Estimated by a model fitted to DFT

With ML-r²SCAN, we obtain for Mn diffusing interstitially in θ-Al2O3 (space group C2/m) (triply positive) a migration barrier of 0.97 eV.